Estimates, from a fitted model

Near room temperature, the ML-estimated bulk modulus of FeBrO is 29.7 GPa. Near room temperature, the ML-estimated bulk modulus of AlAgGe3O8 is 97 GPa.